Ir$_{2}$LaO$_{3}$ [P$\bar{1}$] by ML-DFT (r2SCAN) => size of the spin polarisation at Fermi level 2.8 %
As$_{4}$Mn$_{4}$Ti$_{3}$ [Pm] by ML-DFT (r2SCAN) => size of the spin polarisation at Fermi level 3.5 %
Al$_{2}$Ce$_{2}$Ge [P6$_{3}$/mcm] by ML-DFT (r2SCAN) => size of the spin polarisation at Fermi level 30.8 %
MnSn$_{3}$Zr$_{2}$ [R$\bar{3}$m] by ML-DFT (r2SCAN) => size of the spin polarisation at Fermi level 0.4 %
GeV$_{7}$ [Pm$\bar{3}$] by ML-DFT (r2SCAN) => size of the spin polarisation at Fermi level 7.1 %
Cu2PtRuO5 [Pm] by ML-DFT (r2SCAN) => size of the spin polarisation at Fermi level 1.2 %
MgRu$_{5}$W$_{4}$ [P4/mmm] by ML-DFT (r2SCAN) => size of the spin polarisation at Fermi level 9.2 %
AlCuYZn [F$\bar{4}$3m] by ML-DFT (r2SCAN) => size of the spin polarisation at Fermi level 6.7 %
Mg2ZrCu [I4/mmm] by ML-DFT (r2SCAN) => size of the spin polarisation at Fermi level 1.2 %
YCu6Se8 [Fm-3m] by ML-DFT (r2SCAN) => size of the spin polarisation at Fermi level 5.4 %
ordered Co$_{2}$Ga$_{0.5}$Al$_{0.5}$ [P$\bar{3}$m1] by ML-DFT (r2SCAN) => size of the spin polarisation at Fermi level 40.0 %
MoY [Pm$\bar{3}$m] by ML-DFT (r2SCAN) => size of the spin polarisation at Fermi level 3.6 %
Al$_{5}$Re [R$\bar{3}$c] by ML-DFT (r2SCAN) => size of the spin polarisation at Fermi level 3.1 %
CoCr$_{14}$GeN$_{14}$Nb$_{7}$ [Cm] by ML-DFT (r2SCAN) => size of the spin polarisation at Fermi level 1.3 %
FeHfTa$_{6}$ [I4/mmm] by ML-DFT (r2SCAN) => size of the spin polarisation at Fermi level 0.0 %
Cr$_{3}$NNb$_{3}$ [Fd$\bar{3}$m] by ML-DFT (r2SCAN) => size of the spin polarisation at Fermi level 4.5 %